Surrogate-model predictions

## alpha-quartz silica (P3221), interstitial Fe adjacent to interstitial vanadium
surrogate HSE06 results
remark: shallow levels aren't counted
trap depth E_c − E_t (3+/2+): 5.53 eV